Machine-learning estimates, not calculations

Compound, Theory, Remark, Work of separation [J/m²]
Ir (001) on top of MgWO₄ (1̄11), ML-r²SCAN+rVV10, this method failed a lab check: a work of adhesion's change between two substrates, 1.28
F-43m CdSe(100) on R-3m NaTmS2(10-14), ML-r²SCAN+rVV10, -, 0.48
P63/mmc Ti2AlN(0001) on P-3m1 Hf2N2S(0001), ML-r²SCAN+rVV10, this method failed a lab check: work of separation, 3.47
SrMg (100) covered by TaAs₂ (101̄), ML-r²SCAN+rVV10, -, 2.03
GaSb (100) covered by TiSe₂ (0001), ML-r²SCAN+rVV10, this method failed a lab check: work of separation, 0.42
CaHI (001) covered by Mg (101̄0), ML-r²SCAN+rVV10, this method failed a lab check: work of separation, 0.18
YbHg (110) covered by TaN (101̄1) (P6̄2m), ML-r²SCAN+rVV10, -, 2.4
LaNi₂ (100) covered by LaGa₂ (0001), ML-r²SCAN+rVV10, -, 2.76
Al₆Ge₅ (101̄1) covered by Pd₂B (101), ML-r²SCAN+rVV10, this method failed a lab check: work of separation, 2.49
ZnP₂ (001) covered by Sr₃P₄ (110), ML-r²SCAN+rVV10, -, 0.81
NbTe₂ (101̄) covered by PtGe (001), ML-r²SCAN+rVV10, -, 0.5
VNi₃ (101) covered by TiAl₃ (001), ML-r²SCAN+rVV10, -, 4.72